KLi3Re2O8 (Pnma) | ML-r²SCAN | electron effective mass 8.9 electron masses
C<sub>12</sub>H<sub>10</sub>ClF<sub>3</sub>O<sub>3</sub> (No. 2) | ML-r2SCAN+rVV10 | electron effective mass 8.1 electron masses
PbZnF<sub>5</sub> (No. 15) | ML-r²SCAN | electron effective mass 1.60 electron masses
RbNaIn<sub>2</sub>H<sub>8</sub> (No. 148) | ML-r²SCAN | electron effective mass 0.61 electron masses
C<sub>12</sub>H<sub>7</sub>N<sub>3</sub>OS (No. 9) | ML-r2SCAN+rVV10 | electron effective mass 6.0 electron masses
C<sub>12</sub>H<sub>12</sub>O<sub>3</sub>Se (No. 2) | ML-r2SCAN+rVV10 | electron effective mass 5.5 electron masses
C<sub>8</sub>H<sub>4</sub>F<sub>4</sub>N<sub>2</sub>O (No. 2) | ML-r2SCAN+rVV10 | electron effective mass 5.5 electron masses
Ba<sub>2</sub>MnAs<sub>2</sub> (No. 72) | ML-r2SCAN+rVV10 | electron effective mass 0.53 electron masses
Hg(PF<sub>6</sub>)Cl (No. 5) | ML-r2SCAN+rVV10 | electron effective mass 0.70 electron masses
Te8HW6Se3 (C2/c) | ML-r2SCAN+rVV10 | electron effective mass 1.10 electron masses
Ra<sub>5</sub>Ru<sub>3</sub>O<sub>12</sub> (No. 62) | ML-r²SCAN | electron effective mass 12.2 electron masses
PbSrF<sub>4</sub> (No. 123) | ML-r²SCAN | electron effective mass 0.62 electron masses
La3MnAlSe7 (P63) | ML-r2SCAN+rVV10 | electron effective mass 4.8 electron masses
HgMnGe<sub>2</sub>Te<sub>2</sub>O<sub>12</sub> (No. 147) | ML-r2SCAN+U | electron effective mass 0.33 electron masses
NpO(SO4) (C2/c) | ML-r²SCAN | electron effective mass 3.6 electron masses
Sc<sub>3</sub>AlN<sub>4</sub> (No. 31) | ML-r²SCAN | electron effective mass 1.00 electron masses
RbBeAs (No. 194) | ML-r2SCAN+rVV10, without spin-orbit coupling, over all directions | electron effective mass 0.49 electron masses
Li<sub>3</sub>InO<sub>3</sub> (No. 148) | ML-r2SCAN+rVV10 | electron effective mass 0.45 electron masses
Sr<sub>2</sub>Ca<sub>2</sub>Sb<sub>2</sub>O (No. 139) | ML-r2SCAN+rVV10 | electron effective mass 0.244 electron masses
Li<sub>4</sub>CoFeS<sub>4</sub> (No. 156) | ML-r²SCAN | electron effective mass 4.5 electron masses
ThICl<sub>3</sub> (No. 12) | ML-r2SCAN+rVV10 | electron effective mass 8.0 electron masses
GaCl2F (Pnna) | ML-r2SCAN+rVV10 | electron effective mass 0.58 electron masses
Rb<sub>5</sub>TlCl<sub>6</sub> (No. 12) | ML-r2SCAN+rVV10 | electron effective mass 1.11 electron masses
CsAg2VSeS3 (C2) | ML-r2SCAN+rVV10 | electron effective mass 3.4 electron masses
RbTlI<sub>4</sub> (No. 14) | ML-r2SCAN+rVV10 | electron effective mass 0.79 electron masses
Prussian blue analogue CdPd(CN)<sub>6</sub> | ML-r²SCAN | electron effective mass 3.4 electron masses
lithium aluminum nitride (No. 72) | ML-r²SCAN | electron effective mass 0.49 electron masses
Na<sub>2</sub>ZnRhF<sub>7</sub> (No. 74) | ML-r²SCAN | electron effective mass 2.39 electron masses
TiSi<sub>2</sub>N<sub>4</sub> (No. 122) | ML-r²SCAN | electron effective mass 1.10 electron masses
MnBi2O4 (P42/mbc) | ML-r2SCAN+U | electron effective mass 0.72 electron masses
Cs2CdZn2O4 (C2/m) | ML-r²SCAN | electron effective mass 0.35 electron masses
CsRb<sub>2</sub>Sb<sub>2</sub>Cl<sub>9</sub> (No. 164) | ML-r2SCAN+rVV10 | electron effective mass 0.57 electron masses